Crystal, Functional, Remark, Schottky barrier Φ_n [eV]
Re(0001)–1L ZrNCl interface, ML-r2SCAN+rVV10 with HSE06 band edges, this method failed a lab check, 0.1